Surrogate-model predictions for materials that may not exist

amorphous Zr0.62Sr0.38OxNy (N/(N+O) = 0.11) | ML-r2SCAN+rVV10 (remark: a learned potential made the glass) | dens.: 5.0 g/cc
amorphous Fe82P14Si4 | ML-r²SCAN (remark: a learned potential made the glass) | dens.: 7.2 g/cc
amorphous Hf0.52Zr0.34Sr0.14O1.86 | ML-r2SCAN+rVV10 (remark: a learned potential made the glass) | dens.: 7.3 g/cc
amorphous Al5Sb6Si30Te59 | ML-r2SCAN+rVV10 (remark: a learned potential made the glass) | dens.: 4.4 g/cc
amorphous Zn0.81W0.15Bi0.04O1.32 | ML-r2SCAN+rVV10 (remark: a learned potential made the glass) | dens.: 6.2 g/cc
amorphous As7Se75Te18 | ML-r2SCAN+rVV10 (remark: a learned potential made the glass) | dens.: 4.6 g/cc
amorphous Zn0.82Sr0.15Al0.03O1.015 | ML-r2SCAN+rVV10 (remark: a learned potential made the glass) | dens.: 5.3 g/cc
amorphous B83K17 oxide | ML-r2SCAN+rVV10 (remark: a learned potential made the glass) | dens.: 2.1 g/cc
amorphous Ti0.54Al0.28La0.18O1.77 | ML-r2SCAN+rVV10 (remark: a learned potential made the glass) | dens.: 4.3 g/cc
amorphous Hf65Mg20B9Ti6 oxide | ML-r2SCAN+rVV10 (remark: a learned potential made the glass) | dens.: 7.7 g/cc
amorphous As57S43 | ML-r2SCAN+rVV10 (remark: a learned potential made the glass) | dens.: 3.5 g/cc
amorphous Si56Al17Y17Mo10 oxynitride with 18% N | ML-r2SCAN+rVV10 (remark: a learned potential made the glass) | dens.: 3.4 g/cc
amorphous In0.5Sn0.26Mg0.24O1.51 | ML-r2SCAN+rVV10 (remark: a learned potential made the glass) | dens.: 6.2 g/cc
amorphous Al25Cu30Ta9Zr36 | ML-r²SCAN (remark: a learned potential made the glass) | dens.: 7.1 g/cc
amorphous Si0.67Al0.17B0.16O1.835 | ML-r2SCAN+rVV10 (remark: a learned potential made the glass) | dens.: 2.2 g/cc
amorphous Ca43Sb23Se34 | ML-r2SCAN+rVV10 (remark: a learned potential made the glass) | dens.: 4.2 g/cc